Machine-learning estimates, not calculations

When a cubic NdZn(110)/tetragonal sodium octafluoroprotactinate(V) (110) junction is calculated with ML-r2SCAN+rVV10 (remark: this method failed a lab check: work of separation), the work of separation W_sep is 1.2 J/m2.

When Mg-terminated magnesium diboride (0001) with a vanadium(110) overlayer is calculated with ML-r2SCAN+rVV10 (remark: this method has passed no lab check, and failed one on pairs that react), the work of separation W_sep is 2.85 J/m2.

When a cubic tin telluride (100)/silica(001) [P4_12_12] junction is calculated with ML-r2SCAN+rVV10, the work of separation W_sep is 1.02 J/m2.

We ran ML-r2SCAN+rVV10 on P-6m2 NbN(10-11) on R32 Ni3S2(21-31) and found that its work of separation W_sep is 2.73 J/m2.

When a cubic ScRh3(110)/cubic lanthanum nitride (100) junction is calculated with ML-r2SCAN+rVV10 (remark: this method failed a lab check: work of separation), the work of separation W_sep is 3.06 J/m2.

We ran ML-r2SCAN+rVV10 on an orthorhombic scandium monogermanide (001)/hexagonal Ta2GaC(0001) junction and found that its work of separation W_sep is 3.48 J/m2.

We ran ML-r2SCAN+rVV10 on a tetragonal diplatinum silicide (100)/cubic thorium monophosphide (100) junction and found that its work of separation W_sep is 2.19 J/m2.

We ran ML-r2SCAN+rVV10 on a tetragonal TiAlN2(110) [rock salt (100)]/tetragonal FeNi(101) junction and found that its work of separation W_sep is 2.65 J/m2.

When a tetragonal niobium tetratelluride (111)/orthorhombic lead bromide (001) junction is calculated with ML-r2SCAN+rVV10 (remark: this method failed a lab check: work of separation), the work of separation W_sep is 0.27 J/m2.

We ran ML-r2SCAN+rVV10 on I4/mcm Hf2Ge(112) on P3221 SiO2(10-10) (remark: this method failed a lab check: work of separation) and found that its work of separation W_sep is 3.39 J/m2.

When a cubic dysprosium dihydride (111)/cubic niobium carbide (100) junction is calculated with ML-r2SCAN+rVV10, the work of separation W_sep is 2.03 J/m2.

When Pmn21 WTe2(001) on P63/mmc Mo2GaC(10-12) is calculated with ML-r2SCAN+rVV10, the work of separation W_sep is 1.1 J/m2.

We ran ML-r2SCAN+rVV10 on a tetragonal pentamolybdenum trisilicide (100)/monoclinic HZO(001) [ferroelectric hafnia (100)] junction (remark: this method failed a lab check: work of separation) and found that its work of separation W_sep is 1.9 J/m2.

When a cubic rhodium(111)/cubic Co2FeSi(111) junction is calculated with ML-r2SCAN+rVV10, the work of separation W_sep is 4.95 J/m2.

We ran ML-r2SCAN+rVV10 on magnesium silicon nitride (100) with a Pt3Sn(111) overlayer (remark: this method failed its lab check) and found that its work of separation W_sep is 2.17 J/m2.

We ran ML-r2SCAN+rVV10 on a cubic NbRh3(100)/orthorhombic scandium(III) sulfide (001) junction (remark: this method failed a lab check: work of separation) and found that its work of separation W_sep is 1.94 J/m2.